formula  space group  functional  result
Hf9Zr2TiAl6V6  Pmmm  ML-r2SCAN, quasi-harmonic to first order  r²SCAN orientation-averaged coefficient of linear thermal expansion at 300 K 8.1 ppm/K
Ca₂YbO₃  P-3m1  ML-r2SCAN+U  average linear thermal expansivity at T = 300 K 12.7 ppm/K
Bi₁₂SbO₂₀  I23  ML-r2SCAN  average linear thermal expansivity at T = 300 K 15.2 ppm/K
hafnium monosulfide (HfS)  P6₃/mmc  ML-r2SCAN, quasi-harmonic to first order  r²SCAN orientation-averaged coefficient of linear thermal expansion at 300 K 7.9 ppm/K
NdYBi  P4/nmm  ML-r2SCAN, quasi-harmonic to first order  r²SCAN orientation-averaged coefficient of linear thermal expansion at 300 K 11.4 ppm/K
SmAl₂V₃O₁₂  C2  ML-r2SCAN, quasi-harmonic to first order  r²SCAN orientation-averaged coefficient of linear thermal expansion at 300 K 6.6 ppm/K
Ag2CdSiTe4  I-4  ML-r2SCAN+rVV10, quasi-harmonic to first order  r²SCAN orientation-averaged coefficient of linear thermal expansion at 300 K 6.4 ppm/K
Hg₃Ga  P6₃/mmc  ML-r2SCAN, quasi-harmonic to first order  r²SCAN orientation-averaged coefficient of linear thermal expansion at 300 K 27.2 ppm/K